A fitted model's guesses for materials that may not exist (not first-principles results).

ML-r²SCAN predicts that Rb$_2$CdP$_2$O$_7$ (space group P2$_1$/c) has an estimated bandgap energy of 4.44 eV.
ML-r²SCAN+rVV10 with HSE06 band edges predicts that Pnma NiSi(001) on C2/m In2Ge2O7(010) (remark: this method failed a lab check) has an electron Schottky barrier of 0.05 eV.
ML-r²SCAN+rVV10 predicts that SiO$_2$–Y$_2$O$_3$–B$_2$O$_3$ glass (56.1 mol% SiO$_2$, 23 mol% Y$_2$O$_3$, 20.9 mol% B$_2$O$_3$) (remark: a learned potential made the glass) has a ρ of 3.34 g/cm³.
ML-r²SCAN+U predicts that TiV$_3$N$_8$ (space group Cc) has an E$_f$ of -0.71 eV per atom.
ML-PBEsol with spin–orbit coupling gives NiZn$_5$ (space group P$\bar{6}$2m) a bulk resistivity at room temperature of 7.0 μΩ cm.
ML-r²SCAN predicts that Ti7O13(TeO3) (space group P1) has an E$_f$ of -2.98 eV per atom.
ML-HSE06 with spin–orbit coupling predicts that In0.25Al0.75As0.1875P0.8125/Al0.875Ga0.125As0.125P0.875 on GaAs(001) (remark: this method failed a lab check) has an electron barrier from In$_{0.25}$Al$_{0.75}$As$_{0.1875}$P$_{0.8125}$ into Al$_{0.875}$Ga$_{0.125}$As$_{0.125}$P$_{0.875}$ of -0.20 eV.
ML-r²SCAN+rVV10 with HSE06 band edges predicts that GaSe (0001) (P6$_3$/mmc) covered by KAs (001) has a hole barrier from KAs into GaSe of 1.67 eV.
ML-r²SCAN gives SrZn$_2$Hf$_2$O$_7$ (space group Cmcm) a static relative permittivity of 27.4.
ML-r²SCAN predicts that an amorphous SiO$_2$/HfO$_2$ stack with an oxide layer whose cations are 75% cerium and 25% tungsten (remark: a learned potential made the glass; this method failed a lab check; the HfO2 is largely crystalline) has a shift in threshold voltage of -0.487 V.
ML-r²SCAN+rVV10 predicts that ZnDyGaTeSe$_3$ (space group P1) has a K$_0$ of 46.4 GPa.
ML-r²SCAN predicts that the a-Al$_2$O$_3$–Cd$_3$Ta interface (remark: a learned potential made the glass) has an unrelaxed W$_{sep}$ of 0.67 J/m².
ML-r²SCAN predicts that SrSc(PO$_4$)$_2$ (space group C2/m) has a G of 34.0 GPa.
an ML model of a dielectric-dependent hybrid with spin–orbit coupling gives the BaTiO$_3$–SrZr$_x$Sn$_{1-x}$O$_3$ (x = 0.25) heterointerface, coherently strained to (001)-oriented Ba$_{0.5}$Sr$_{0.5}$TiO$_3$ (remark: this method failed a lab check) an electron barrier from BaTiO$_3$ into SrZr$_{0.25}$Sn$_{0.75}$O$_3$ of 1.49 eV.
ML-r²SCAN gives amorphous Se33Pb24La22Si21 oxide (remark: a learned potential made the glass) an ε(0) of 13.4.
ML-r²SCAN predicts that Ta$_{11}$O$_2$ (01$\bar{1}$) (space group P1) has a specific surface energy of 2.47 J/m².
ML-r²SCAN+rVV10 gives In$_2$GeTe$_4$ (space group I$\bar{4}$) an effective mass (holes) of 0.70 m₀.
ML-r²SCAN and r²SCAN+rVV10 gives Cs$_2$Mg$_6$Se$_3$S$_4$ (space group P4/mmm) a static relative permittivity of 8.3.
ML-HSE gives Hg$_{10}$TeSe$_4$S$_8$ (space group P$\bar{1}$) an estimated bandgap energy of 1.12 eV.
ML-r²SCAN predicts that the a-HfO$_2$–crystalline LaNbC$_2$ interface, interfacial oxygen 7 nm⁻² (remark: a learned potential made the glass; this method failed a lab check) has a metal gate effective work function of 3.66 eV.
an ML model of a learned potential predicts that amorphous Mg54Sb32Ti14 oxide has a ρ of 4.04 g/cm³.
ML-r²SCAN predicts that Mg16Ti15OsO48 (space group R3) has an E$_f$ of -3.12 eV per atom.
ML-r²SCAN predicts that MgCo$_4$Ga$_{11}$ (001) (space group P2/m) has a work function of 3.99 eV.
ML-r²SCAN gives Cu$_2$Cr$_5$V$_3$S$_{16}$ (0001) (space group P$\bar{6}$m2) a work function of 5.58 eV.